Estimated by a model fitted to DFT

ML-predicted r2SCAN run on Au, Ga_Au with a neighbouring V_Au, fcc finished: migration barrier = 0.42 eV
ML-estimated r2SCAN run on SnO, La in interstitial configuration in charge state +3, tetragonal finished: migration barrier = 1.17 eV
ML-estimated r2SCAN run on zinc-blende AlAs, interstitial W atom with charge +1 finished: migration barrier = 1.36 eV
ML-HSE06 run on LiTaO3 (R3c), As on O moving with a neighbouring V_O [-1], rhombohedral finished: migration barrier = 3.65 eV